These calculated values have been blurred a little, so none is exact.

The approximate r2SCAN result for the vacancy formation energy E_f of Sn migration by the vacancy mechanism in Ta (Im-3m, bcc, on Ta's site, paired with a vacancy of Ta) is about 3.29 eV.
Using approximate HSE06, we find that the pair binding energy (positive if bound) for p-type limit, E_F = E_v for an Al–Y defect pair (Al_Si–Y_Hf) in tetragonal HfSiO₄ (I4₁/amd, No. 141) (remark: the host may rearrange around Al_Si–Y_Hf(+1)) is about 0.30 eV.
Based on approximate HSE06, the metastable (3-/4-) CTL below the CBM for a Mg–vacancy defect pair (Mg_Hf–V_O) in polar orthorhombic HfO₂ (Pca2₁, No. 29) is estimated at 0.4 eV.
The approximate r2SCAN+rVV10 with HSE06 band edges functional places the valence band offset ΔE_v (positive if lower in CF) for the CF/WSi₂N₄ vdW heterojunction (remark: this method failed a lab check: barrier for holes) at about 3.5 eV.
When the copper interstitial at the interface between AlAs and the GaAs(001) substrate (0.78×10¹⁴ per cm²) is treated with approximate r2SCAN, the impurity segregation energy (interface minus bulk AlAs) is about -0.03 eV.
For an interstitial Na atom at the Si₀.₅Ge₀.₅-on-Si(111) interface (1.95×10¹⁴ per cm²) (remark: the alloy is an ordered stand-in), the impurity segregation energy (interface minus bulk Si₀.₅Ge₀.₅) expected from approximate HSE06 is 0.0 eV.
Within approximate HSE06, the pair binding energy (positive if bound) for neutral pair from neutral constituents for Zr on Ga's site next to interstitial H in beta-Ga2O3 (C2/m) comes to 0.30 eV.
The approximate r2SCAN (Ansatz, on VASP's structure) E_seg (bulk → site) for the C-for-Ge substitution at plane 2, site 5 (3 Ge + 1 Si coordination) in wide sample 9 of the a-Ti₀.₅₀(Si,Ge)0.50-on-Si₀.₅Ge₀.₅ contact is about 0.2 eV.
